# Machine-learning estimates for possibly hypothetical materials

Task: estimate the ML-hybrid DFT (HSE06) result for Cs₄O₁₇Pa₃Si₄ [C2/m].
Answer: predicted band gap 0.16 eV

Task: estimate the ML-DFT (r2SCAN) result for a stack with a mixed oxide of dysprosium (75%) and silver (25%) between amorphous SiO₂ and amorphous HfO₂ (remark: a learned potential made the glass; this method failed a lab check; the HfO2 is largely crystalline).
Answer: V_t shift -0.685 V

Q: What does ML-hybrid DFT (HSE06) give for PmInO3 [Pnma] (remark: 4f levels left out)?
A: The predicted band gap is 4.24 eV.

Task: estimate the ML-DFT (r2SCAN) result for GaP₂Rb [P2₁].
Answer: static dielectric constant ε_0 10.7

Q: What does ML-DFT (r2SCAN) give for AsFO₄Sn [C2/c] (remark: without LO-TO splitting)?
A: The highest-frequency Γ mode without LO–TO splitting is 945 1/cm.

Task: estimate the ML-DFT (r2SCAN) result for Na₃O₄V [R3c].
Answer: optical permittivity ε_opt 2.63

Q: What does ML-DFT (r2SCAN) give for a LuN₄Sc₃(121) slab [P2/c]?
A: The surface energy γ is 1.35 J m-2.

Task: estimate the ML-r2SCAN with HSE06 band edges result for a native hydrogen interstitial (Hᵢ) in HILi₂O [Pnma] (in the growth that favours it most) (remark: further charges may be stable).
Answer: defect formation enthalpy with the Fermi energy at midgap 1.86 eV

Task: estimate the ML-RPBE result for an AuBa₆Pd₂(100) slab [C2/m].
Answer: DFT (RPBE) adsorption energy for N* -0.37 eV

Q: What does ML-DFT (r2SCAN) give for Ba₅Ca₂Si [C222]?
A: The shear modulus is 6.6 GPa.

Task: estimate the ML-hybrid DFT (HSE06) result for CsMo₂O₈Sc [P2/c].
Answer: predicted band gap 4.71 eV

Q: What does ML-DFT (r2SCAN) give for HfNiSi [F-43m]?
A: The electron effective mass is 0.63 mₑ.

Q: What does ML-DFT (r2SCAN) give for silicon dissolved at low concentration in Sc [P6/mmm]?
A: The enthalpy of dissolution of the solute from its elemental form is -1.41 eV.

Q: What does ML-r2SCAN with HSE06 band edges give for fluorine at the oxygen position (FO) in GaNbO₄ [C2/m] (remark: further charges may be stable)?
A: The trap level E_t − E_v (1+/0) is 4.06 eV.

Task: estimate the ML-r2SCAN with HSE06 band edges result for FeB₄ on a Si(110) substrate, with interfacial Cl (remark: this method failed a lab check).
Answer: barrier height Φ_Bn 0.33 eV

Task: estimate the ML model of a dielectric-dependent hybrid + spin-orbit coupling result for the interface of NaNbO₃ with NaTaO₃ on BaSn₀.₂₅Ti₀.₇₅O₃(001) (remark: this method failed a lab check).
Answer: conduction band offset ΔE_c (positive if lower in NaNbO₃) 0.69 eV

Q: What does ML-DFT-PBEsol give for a B₂Ir₂Mg(110) slab [I4/mmm]?
A: The workfunction is 4.73 eV.

Q: What does ML-DD-RSH-CAM give for carbon at the nitrogen position (CN) in N₂OSrW [P1] (remark: further charges may be stable)?
A: The trap level E_t − E_v (1+/0) is 0.10 eV.

Task: estimate the ML-r2SCAN+U and HSE06 result for Zr2Co2F11 [C2/m].
Answer: optical permittivity ε_opt 2.29

Q: What does ML-DFT (r2SCAN) give for the (110) surface of RaBr2 [Fm-3m]?
A: The ionisation energy is 6.45 eV.

Q: What does ML-r2SCAN+U give for BaLuHO2 [P63mc] (remark: without LO-TO splitting)?
A: The highest-frequency Γ mode without LO–TO splitting is 1192 1/cm.

Task: estimate the ML-r2SCAN+rVV10 result for Y3AsMgSe3 [P4/mmm].
Answer: ΔH_f -1.85 eV/atom

Q: What does ML-DFT (r2SCAN) give for a stack with a mixed oxide of titanium (75%) and carbon (25%) between amorphous SiO₂ and amorphous HfO₂ (remark: a learned potential made the glass; this method failed a lab check; the HfO2 is largely crystalline)?
A: The V_t shift is -0.165 V.

Task: estimate the ML-r2SCAN+rVV10 result for AgP₂Se₆Ta [P1] (remark: without LO-TO splitting).
Answer: highest-frequency Γ mode without LO–TO splitting 496 1/cm